Rough figures, taken from calculations and perturbed at random

formula & symmetry & system & method & remark & result \\
\hline
beta-Si3N4 & P63/m & Ti on Si's site & approximate HSE & - & (-1/0) level's depth below the conduction band minimum 1.96 eV \\
4H-SiC & P63mc & N on C's site next to S on C's site & approximate HSE & at or just beyond a band edge in HSE06 & (-1/0) level's depth below the conduction band minimum 0.15 eV \\
gallium arsenide & - & Sn_Ga–As_Ga center & approximate HSE & - & (+1/+2) level's depth below the conduction band minimum 0.92 eV \\
alpha-aluminum oxide & R-3c & O_i–La_Al center & approximate HSE & - & (-2/0) level's depth below the conduction band minimum 3.8 eV \\